According to ML-r2SCAN, GaAu₄Zn₂ in I4/mmm, No. 139 has an interband ε2 (0.5 eV) of 74. According to ML-r2SCAN, NaCaS₃O₉ in P2₁3, No. 198 has a gap slope with pressure of 36 meV/GPa. At the ML-r2SCAN+rVV10 and r2SCAN level, TeS₂ (tellurium disulfide) in P2₁, No. 4 shows a strongest infrared line of 249 cm-1. According to ML-r2SCAN, IrCu3Sn3 in P63/m has a plasmonic quality −ε1/ε2 at 633 nm of 0.2. At the ML-r2SCAN+rVV10 level, Fe₂Hg₂SO₃ in P4/mmm, No. 123 shows a vibrational free energy (50 K) of 46 meV/atom. According to ML-r2SCAN, CaPdZnGa₂ in I4̄m2, No. 119 has a reflectance (633 nm) of 71 %. According to ML-HSE06+SOC, the junction between InₓAl₁₋ₓP (x = 0.0625) and AlAs₁₋ₓPₓ (x = 0.5625), strained to GaAs (110) has a predicted first layer's gap of 2.0 eV. At the ML-r2SCAN level, YMnCo₄ in I4̄m2, No. 119 shows a width of hyperbolic range of 0.00 eV. According to ML-r2SCAN+rVV10 shifted to the HSE06 gap, GdPoCl in P4/nmm, No. 129 has a refractive index at long wavelengths of 3.0. At the ML-r2SCAN level, MnVZn₆Pt₂ in Immm, No. 71 shows a size of the spin polarisation at Fermi level of 0 %. At the ML-r2SCAN+rVV10 shifted to the HSE06 gap level, Ca₄Ge₁₆Te₅S₁₅ in P2₁, No. 4 shows a direct absorption at 589 nm of 7 per μm. At the ML-r2SCAN+rVV10 level, K₂Cu₃S₂Cl in R3̄m, No. 166 shows a distance to the next conduction band of its spin of 0.3 eV.